Na2CeNpS4 [P2/m] was studied in ML-r²SCAN, where its μ_0M_s equals 0.277 T. low-temperature argyrodite Cu<sub>8</sub>GeS<sub>6</sub> was studied in ML-r²SCAN, where its Debye-averaged speed of sound equals 2.49 km s⁻¹. Within ML-r²SCAN, Ti<sub>3</sub>Zn<sub>3</sub>Ga intermetallic [C2/m] is found to have a ρλ product along the least favorable axis of 44.8 ×10⁻¹⁶ Ω m². Nb<sub>2</sub>Cu<sub>6</sub>Ge<sub>4</sub>O<sub>19</sub> [P1] was studied in ML-r²SCAN, where its minimum lattice thermal conductivity equals 1.19 W m⁻¹ K⁻¹. YAg(SO<sub>4</sub>)<sub>2</sub> [R-3] was studied in ML-r2SCAN shifted to the HSE06 gap, where its photon energy at which the direct absorption coefficient reaches 1 μm⁻¹ equals 6.59 eV. Within ML-r²SCAN, the calcium beryllium oxide CaBe<sub>2</sub>O<sub>3</sub> [P-3m1] (evaluated at temperature T = 300 K) is found to have a phonon thermal conductivity of 17.1 W m⁻¹ K⁻¹. Within ML-r2SCAN+rVV10, AlB<sub>12</sub>Br<sub>12</sub> [P-1] is found to have a net magnetic moment μ of 0.001 μB per atom. Within ML-r2SCAN+rVV10 shifted to the HSE06 gap, C<sub>9</sub>H<sub>11</sub>N<sub>3</sub>O<sub>2</sub>S [Cc] is found to have a photon energy at which the direct absorption coefficient reaches 10 μm⁻¹ of 4.35 eV.